Learned estimates of DFT results (not calculations):

When Cd₃BeS₄ (P4̄3m) is calculated with ML-hybrid DFT (HSE06), the high-frequency dielectric constant is 5.2.